C7H13O8N (space group P1, triclinic) by ML-r²SCANh => static dielectric constant ε_0 4.13
(150)-oriented PdGaAlS4 surface (space group C2221, orthorhombic) by ML-r²SCAN => r2SCAN-calculated oxygen adsorption energy ΔE_O 0.97 eV
ScYCs2Se4 (space group P2/m, monoclinic) by ML-r²SCAN+rVV10 => hole effective mass m_p* 0.68 mₑ
Lu2TiFe2O8 (space group P-31m), Cl on O's site by ML-HSE (remark: further charges may be stable) => E(+1/0) - E_VBM 3.21 eV
Au (space group Fm-3m), dilute Y solute by ML-r²SCAN => heat of solution with respect to the pure elemental solute -2.72 eV
InLa3Ge (space group Cmmm, orthorhombic) by ML-r²SCAN+rVV10 => ħω_p 2.01 eV
Nb4AlC3(0001) on top of TlSbTe2(11-20) by ML-r²SCAN+rVV10 with HSE06 band edges (remark: this method failed a lab check) => n-type Schottky barrier -0.06 eV
amorphous Nb0.79Si0.21O2.4 by ML-r²SCAN+rVV10 (remark: a learned potential made the glass) => energy of formation ΔE_f -2.86 eV per atom
Ag2Nb2Mn2S5 (space group C2/m, monoclinic) by ML-r²SCAN => compression modulus 76 GPa
Na3PdGa3O8 (space group R-3m) by ML-G0W0 with spin-orbit coupling => predicted VBM–CBM gap 4.19 eV
amorphous Ge0.19Sb0.32Se0.23S0.26 by ML-r²SCAN with HSE06's shift (remark: a learned potential made the glass; this method failed a lab check) => predicted Tauc bandgap E_g 0.93 eV
NdNbSe4 (space group C2/c) by ML-r²SCAN => high-frequency relative permittivity 10.3
NbP(103) on top of NdOBr(001) by ML-r²SCAN+rVV10 with HSE06 band edges (remark: this method failed a lab check; 4f levels left out) => n-type Schottky barrier 2.40 eV
Ga0.625Al0.375N–Mg0.25Cd0.125Zn0.625O heterointerface on GaN(10−10) by ML-HSE06 + SOC (remark: this method failed a lab check) => conduction band lineup (Mg0.25Cd0.125Zn0.625O measured from Al0.375Ga0.625N) -0.74 eV
Zr3Au on AlN(10-10) by ML-r²SCAN with HSE06 band edges (remark: this method failed a lab check) => n-type Schottky barrier 2.43 eV
Pd2BeSiSe4 (space group P-4, tetragonal) by ML-HSE => predicted VBM–CBM gap 0.06 eV
Al10Ca5Si16 (space group F-43m, cubic) by ML-r²SCAN, quasi-harmonic to first order => average linear CTE at 300 K (r2SCAN) 9.4 10⁻⁶/K
(131)-oriented W2Si surface (space group Fddd, orthorhombic) by ML-r²SCAN => electron work function 4.53 eV
(311)-oriented MgRa2TeO6 surface (space group Fm-3m, cubic), from the bulk band edges by ML-r²SCAN => ionisation energy 4.73 eV
Dy5RbS8 (space group C2/m, monoclinic) by ML-r²SCAN+rVV10 => compression modulus 47.7 GPa
Mo0.54Pt0.06B0.4 glass by ML-r²SCAN (remark: a learned potential made the glass) => density (d) 9.47 g/cm3
LaMg3(110) on top of BeF2(10-10) by ML-r²SCAN+rVV10 with HSE06 band edges (remark: this method failed a lab check) => n-type Schottky barrier 2.96 eV
(001)-oriented NbTiGe surface (space group P4/nmm, tetragonal) by ML-r²SCAN => electron work function 3.28 eV
Mg31IrAs32 (space group P-43m, cubic) by ML-r²SCAN+rVV10 => formation enthalpy -0.56 eV per atom